Estimates for ideal, clean interfaces

hexagonal BaAg5(0001)/tetragonal PbClF(001) junction | ML-predicted r²SCAN+rVV10 (remark: this method failed a lab check: work of separation) | work of separation per unit area: 0.57 J/m^2
cubic LaZn(110)/cubic FeCo(110) junction | ML-predicted r²SCAN+rVV10 | work of separation per unit area: 3.11 J/m^2